Mo2GeS6 (Cmm2); ML-HSE; estimated band gap: 1.49 eV